# Machine-learning estimates (not calculations)

## tetragonal LiBaAl3N4 (I4_1/a)
ML-r2SCAN results
r2SCAN-BTE orientationally averaged lattice thermal conductivity at 300 K in the isotopically pure limit: 6 W m-1 K-1

## C12H16AgBiF4P4O2 (P-4)
ML-r2SCAN+rVV10 results
electron effective mass: 3 m_0

## monoclinic CaMg6BeSe8 (Cm), 300 K
ML-r2SCAN+rVV10 results
lattice thermal conductivity κ_pure of isotopically pure material: 5 W m-1 K-1

## monoclinic HoSiCl7 (P2_1/c)
ML-r2SCAN0 results
static dielectric constant ε_0: 5.0

## junction between Sr0.5Ca0.5Hf0.25Sn0.75O3 and BiSc0.75Ga0.25O3, pseudomorphic on KNbO3(001)
an ML model of a dielectric-dependent hybrid + spin-orbit coupling results
remark: this method failed a lab check
valence-band edge of the first layer above that of the second layer: -1.6 eV

## NaYZrO4 (Pmc21)
ML-r2SCAN, quasi-harmonic to first order results
mean linear thermal expansion coefficient at 300 K from r2SCAN: 10 ppm/K

## monoclinic Be6Zn4Hg3Te13 (Cm)
ML-HSE06 results
estimated band-gap energy: 2.0 eV

## junction between In0.8125Al0.1875As0.0625P0.9375 and In0.1875Ga0.8125As0.3125P0.6875, pseudomorphic on InP(001)
ML-HSE06 + spin-orbit coupling results
remark: this method failed a lab check
valence-band edge of the first layer above that of the second layer: -0.4 eV